- Al1 Na3 O3 (No. 14): ML-r2SCAN electronic permittivity by r2SCAN 2.51
- O4 Ru1 Ta1 (No. 51), neutral oxygen monovacancy, O-rich: ML-r2SCAN+rVV10 formation energy 4.43 eV
- ScCu/ZnSe (001): ML-r2SCAN interface energy -1.07 J/m²
- Ag1 C4 Cs3 N4 S4 (No. 14): ML-HSE06 estimated band gap 4.77 eV
- Zn2Si2SbAs3 (C2), In on Si's site: ML-DD-RSH-CAM (remark: further charges may be stable) transition level above valence band (0/-1) 0.00 eV
- Al2 Ga1 Nb1 Rh4 (No. 2): ML-r2SCAN bulk modulus 211 GPa
- Y3ReO7 (C2221): ML-r2SCAN electron effective mass 2.66 m_e
- Li7 Pb1 S15 Sm7 (No. 38): ML-HSEsol (remark: without LO-TO splitting) highest zone-center phonon 412 cm-1